Approximate values from a learned model for possibly hypothetical materials (not simulated directly):

| Formula | Symmetry | System | Method | Remark | Result |
|---|---|---|---|---|---|
| CrNa3S6V2 | C2/m | - | ML-DFT (r2SCAN) | - | effective hole mass 3.10 m_e |
| amorphous Ge48In17Se35 | - | - | ML-r²SCAN with HSE06's shift | a learned potential made the glass; this method failed a lab check | estimated Tauc gap 0.44 eV |
| Pm-3m RuAl(110) on Fddd RuGa2(010) | - | - | ML-r²SCAN+rVV10 with HSE06 band edges | this method failed a lab check | Schottky barrier to the conduction band 0.74 eV |
| GaN | P63mc | substitutional zinc impurity at the gallium site (Zn_Ga) | an ML model of the study of a defect (r²SCAN, against HSE06's band edges) | further charges may be stable | E_form (mid-gap Fermi level, growth conditions favoring the defect) 1.54 eV |
| LaSc0.75Y0.25O3/Sr0.5Pb0.5TiO3 heterojunction on Ba0.5Sr0.5Zr0.5Ti0.5O3(001) | - | - | an ML model of a dielectric-dependent hybrid + SOC | this method failed a lab check | valence band offset of the first layer with respect to the second layer -0.94 eV |
| CeK3Te6U2 | C2/m | substitutional bromine impurity at the tellurium site (Br_Te) | ML-r²SCAN+rVV10 with HSE06 band edges | further charges may be stable | (+/0) level relative to the valence band maximum 1.19 eV |
| Ac(CN2)I | P21/m | - | ML-r²SCANh | without LO-TO splitting | highest phonon wavenumber at q = 0 (without LO–TO splitting) 2107 1/cm |
| a-Ti0.57Si0.25Al0.18O1.91 | - | - | ML-DFT (r2SCAN) | a learned potential made the glass | ε(0) 14.0 |
| a-Mg0.53Ti0.2La0.16B0.11O1.335 | - | - | ML-r²SCAN+rVV10 | a learned potential made the glass | formation energy per atom (E_form) -3.13 eV atom⁻¹ |
| CsGaO | I4/mmm | - | ML-DFT (r2SCAN) | - | effective mass of electrons 0.49 m_e |
| MgSrTe2 | I4/mcm | - | ML-DFT (r2SCAN) | - | ε∞ (r2SCAN) 6.30 |
| interface between Sc(0001) and Al-ended Nb2AlC(0001) | - | - | ML-r²SCAN+rVV10 | this method failed a lab check | work of separation 3.25 J m-2 |
| a-Sc0.47Ga0.43In0.1O1.5 | - | - | ML-DFT (r2SCAN) | a learned potential made the glass | ε(0) 15.8 |
| Mg4MoO10Se | P1 | - | ML-DFT (r2SCAN) | - | ΔHf -2.22 eV atom⁻¹ |
| LaNaO6ScTa | Pc | - | ML-hybrid DFT (HSE06) | - | high-frequency relative permittivity 4.17 |
| K8HfZr3O12 | P-1 | - | ML-B3LYP | - | static dielectric constant 13.4 |